ML-HSE06 with spin–orbit coupling gives CdTe/Zn0.3125Mg0.6875Te on CdTe(110) (remark: this method failed a lab check) a hole barrier from the first layer into the second of 0.4 eV.